AcTaS4 (P21/c) by ML-HSE06 => total (electronic + ionic) dielectric constant 26.1
Ca2Pu3I3N10Cl2 (Cm) by ML-r2SCANh => total (electronic + ionic) dielectric constant 12.1
LuAlN2 (C2/c) by ML-HSE06 => total (electronic + ionic) dielectric constant 23.5
Ag2Ga(SO4)F3 (P-1) by ML-r2SCAN+U and HSE06 => total (electronic + ionic) dielectric constant 8.1
Sr2FeH6 (Fm-3m) by ML-r2SCAN+U and HSE06 => total (electronic + ionic) dielectric constant 9.1
CsThMo2O8Cl (P21/c) by ML-PBE0 => total (electronic + ionic) dielectric constant 9.9
(O2)NbF6 (Immm) by ML-r2SCAN+rVV10 and HSE06 => total (electronic + ionic) dielectric constant 7.1
Ba7Fe6S14 (C2/c) by ML-r2SCAN and r2SCAN+rVV10 => total (electronic + ionic) dielectric constant 15.3
KTbP4O12 (P21) by ML-r2SCAN and PBEsol => total (electronic + ionic) dielectric constant 6.8
strontium dialuminate (C2/c) by ML-r²SCAN => total (electronic + ionic) dielectric constant 7.9
In2GaAsSe3 (Cm) by ML-r2SCAN and r2SCAN+rVV10 => total (electronic + ionic) dielectric constant 12.0
thallium indium diselenide (I4/mcm) by ML-r2SCAN+rVV10 => total (electronic + ionic) dielectric constant 29.4
B1 potassium iodide by ML-r2SCAN and r2SCAN+rVV10 => total (electronic + ionic) dielectric constant 4.84
Li3GaAu2O6 (Pna21) by ML-r²SCAN => total (electronic + ionic) dielectric constant 8.6
platinum dioxide (P63/mmc) by ML-r2SCAN and r2SCAN+rVV10 => total (electronic + ionic) dielectric constant 9.9
C12H18N8O2 (P-1) by ML-PBE0 => total (electronic + ionic) dielectric constant 3.96
Mn5Se4S (P3m1) by ML-r2SCAN and r2SCAN+rVV10 => total (electronic + ionic) dielectric constant 8.3
Tm2W3O12 (Ia-3d) by ML-PBE0 => total (electronic + ionic) dielectric constant 6.34
ZnAl2TiN4 (Pc) by ML-r²SCAN => total (electronic + ionic) dielectric constant 11.1
KCeTiO4 (P4/nmm) by ML-r2SCAN+U and HSE06 => total (electronic + ionic) dielectric constant 22.8
C6H4Cu2O2Bi2 (Ama2) by ML-r2SCAN and r2SCAN+rVV10 => total (electronic + ionic) dielectric constant 10.2
Mg3SbP (R-3) by ML-r²SCAN => total (electronic + ionic) dielectric constant 16.9
ZrSnO3 (R-3) by ML-r2SCAN and r2SCAN+rVV10 => total (electronic + ionic) dielectric constant 14.7
bismuth orthoborate (R-3m) by ML-r2SCAN and r2SCAN+rVV10 => total (electronic + ionic) dielectric constant 30.5